ML-r2SCAN+rVV10 with HSE06 band edges gives P2/c InNbO4(110) on P-3m1 BaMg2As2(10-11) an electron barrier from the substrate into the film of -0.12 eV. ML-r2SCAN+rVV10 with HSE06 band edges predicts that Pnma Ca2SiO4(010) on P21/c HfO2(10-1) has an electron barrier from the substrate into the film of 0.03 eV. ML-r2SCAN+rVV10 with HSE06 band edges predicts that tetragonal La₂O₂Te(102) grown on rhombohedral LiRhO₂(101̄4) has an electron barrier from the substrate into the film of 0.10 eV. ML-r2SCAN+rVV10 with HSE06 band edges gives R-3c Al2O3(0001) on I4/mmm Ba2ZnN2(001) an electron barrier from the substrate into the film of 2.99 eV. ML-r2SCAN+rVV10 with HSE06 band edges gives P63/mmc TlInS2(0001) on F-43m InP(111)B an electron barrier from the substrate into the film of -0.56 eV. ML-r2SCAN+rVV10 with HSE06 band edges predicts that cubic MgAl₂O₄(110) grown on cubic RuS₂(100) has an electron barrier from the substrate into the film of 3.26 eV. ML-r2SCAN+rVV10 with HSE06 band edges gives cubic GaSb(110) grown on cubic BaTe(100) an electron barrier from the substrate into the film of -0.36 eV. ML-r2SCAN+rVV10 with HSE06 band edges predicts that F-43m CdS(110) on P63mc ZnO(10-10) has an electron barrier from the substrate into the film of 0.08 eV.